Values estimated by a neural network for materials that may not exist:

With an ML model of a learned potential, we obtain for amorphous Ga27Se53Te20 a mass per unit volume of 4.80 g/cm3.